Machine-learning estimates, not calculations

cubic FeNi3(110) covered by D019 Ti3Al(0001)
functional: ML-r²SCAN+rVV10
work of separation: 5.15 J/m²

cubic BeS(110) covered by orthorhombic inverse perovskite Sr3SiO(010)
functional: ML-r²SCAN+rVV10
work of separation: 0.97 J/m²

cubic HfW2(110) covered by cementite-type Cr3C(011)
functional: ML-r²SCAN+rVV10
work of separation: 6.74 J/m²

orthorhombic SrCO3(101) covered by TaN(10-11) (P-62m)
functional: ML-r²SCAN+rVV10
remark: this method failed a lab check: work of separation
work of separation: 1.42 J/m²

Os(0001)/KBr(110) stack
functional: ML-r²SCAN+rVV10
remark: this method failed a lab check: a work of adhesion's change between two substrates
work of separation: 0.54 J/m²

trigonal BaMg2As2(0001) covered by orthorhombic AgCuS(001)
functional: ML-r²SCAN+rVV10
work of separation: 1.17 J/m²

NaCl-type KH(100) covered by hexagonal Be(10-11)
functional: ML-r²SCAN+rVV10
remark: this method failed a lab check: work of separation
work of separation: 0.51 J/m²

P6/mmm HfB2(11-20) on Pm-3m RuAl(110)
functional: ML-r²SCAN+rVV10
work of separation: 4.81 J/m²

cubic ZrB12(110) covered by hexagonal Ti2GaC(0001)
functional: ML-r²SCAN+rVV10
work of separation: 5.61 J/m²

fcc Cu(100) covered by trigonal Sc2C(01-11)
functional: ML-r²SCAN+rVV10
work of separation: 2.59 J/m²

tetragonal ZnSnP2(110) covered by cubic TiIr3(100)
functional: ML-r²SCAN+rVV10
remark: this method failed a lab check: work of separation
work of separation: 3.69 J/m²

Sr(111)/SnO2(110) stack
functional: ML-r²SCAN+rVV10
remark: this method failed a lab check: a work of adhesion's change between two substrates
work of separation: 2.54 J/m²